According to ML-r2SCAN+rVV10, InSnGaOx glass (In:Sn:Ga = 58:25:17) (remark: a learned potential made the glass) has an E-modulus of 115 GPa.
At the ML-r2SCAN+rVV10 level, Ta0.81Hf0.14Bi0.05Ox glass (remark: a learned potential made the glass) shows an E-modulus of 95 GPa.